amorphous Si53Al32Mg15 oxide by an ML model of a learned potential => density (d) 2.47 g/cm³